A fitted model's guesses for possibly hypothetical materials:

Within ML-DFT (r2SCAN), V3Hf on amorphous SiO2 (remark: a learned potential made the glass) is found to have an unrelaxed work of adhesion of 2.83 J/m².
Within ML-HSE06 + spin-orbit coupling, the junction between In0.125Al0.3125Ga0.5625As0.375P0.625 and Si0.6875Ge0.28125Sn0.03125, coherently strained to (110)-oriented GaAs0.5625Sb0.4375 (remark: this method failed a lab check) is found to have a valence band offset (In0.125Al0.3125Ga0.5625As0.375P0.625 relative to Si0.6875Ge0.28125Sn0.03125) of -0.46 eV.
non-crystalline Si0.69Y0.31O1.84 was studied in ML-r2SCAN with HSE06's shift (remark: a learned potential made the glass; this method failed a lab check), where its estimated optical band gap Eg from the Tauc plot equals 6.54 eV.
Within ML-r2SCAN+rVV10, Fm-3m BaO(100) on top of Fm-3m NaH(100) (remark: this method failed a lab check) is found to have a work of separation W_sep of 0.34 J/m².
Within ML-HSE06 + spin-orbit coupling, the junction between AlAs0.4375P0.5625 and In0.3125Al0.6875P, coherently strained to (001)-oriented GaAs (remark: this method failed a lab check) is found to have a conduction band offset (In0.3125Al0.6875P relative to AlAs0.4375P0.5625) of 0.12 eV.
CaHfO3/Y0.5Bi0.5Al0.25Sc0.75O3 on K0.5Na0.5Ta0.5Nb0.5O3(001) was studied in an ML model of a dielectric-dependent hybrid + spin-orbit coupling (remark: this method failed a lab check), where its conduction band offset (Y0.5Bi0.5Al0.25Sc0.75O3 relative to CaHfO3) equals -1.19 eV.
Within ML-DFT (r2SCAN), a (10-14)-oriented rhombohedral YSc2Co4Cu9Sn5 surface (R-3m, rhombohedral) is found to have a work function of 3.94 eV.
Within ML-r2SCAN+U, the neutral V_O defect in orthorhombic Sr2TiTaO6 (Pmmm, orthorhombic) (O-rich) is found to have an E_form of 6.79 eV.
Within ML-DFT (r2SCAN), Sr3MoO6 (R-3) (at 300 K) is found to have an isotopically pure lattice thermal conductivity of 5.3 W/(m K).
Within ML-r2SCAN+rVV10, Fddd Sc2Te3(001) on top of Ia-3 Lu2O3(100) (remark: this method failed a lab check) is found to have a work of separation W_sep of 1.42 J/m².
non-crystalline Si0.47Ca0.3Y0.13B0.1O1.58 was studied in ML-r2SCAN with HSE06's shift (remark: a learned potential made the glass; this method failed a lab check), where its estimated optical band gap Eg from the Tauc plot equals 6.48 eV.
Within ML-DFT (r2SCAN), amorphous SiO2/HfO2 with a mixed-oxide dipole layer (75% La, 25% Eu) (remark: a learned potential made the glass; this method failed a lab check; the HfO2 is largely crystalline) is found to have a ΔVT of -0.597 V.